Task: estimate the ML-r²SCAN result for Cs2K2Li2ZnNiO5 (I-4).
Answer: conduction-band effective mass 13.9 mₑ

Task: estimate the ML-HSE result for a Cd3Ca2TeSe4(010) slab (Imm2) (from the bulk band edges).
Answer: ionisation energy 5.52 eV

Task: estimate the ML-r²SCAN result for largely disordered Al3Ni on amorphous Al2O3 with 7 O/nm² between them (remark: a learned potential made the glass; this method failed a lab check).
Answer: effective work function 3.43 eV

Task: estimate the ML-r²SCAN result for Te53Se28As19 glass (remark: a learned potential made the glass).
Answer: static dielectric constant ε_0 24.4

Q: What does ML-r²SCAN+rVV10 give for a GdTa3O6(30-31) slab (P6_322)?
A: The surface energy σ is 2.11 J m⁻².

Q: What does ML-HSE give for NdAl2SnO8 (Cmmm) (remark: 4f levels left out)?
A: The estimated E_gap is 0.06 eV.

Q: What does ML-r²SCAN+rVV10 with HSE06 band edges give for bismuth oxychloride (001) (P4/nmm) with a Ge2ON2(100) (Cmc2_1) overlayer?
A: The barrier height for holes going from Ge2ON2 to BiOCl is -0.40 eV.

Task: estimate the ML-r²SCAN result for SrSm2Lu2O7 (P1).
Answer: hole effective mass m_p* 2.90 mₑ